| crystal | method | mass density (ρ) [g/cm^3] |
|---|---|---|
| amorphous Si0.36Al0.35Ta0.29O1.53N0.29 | an ML model of a learned potential | 4.27 |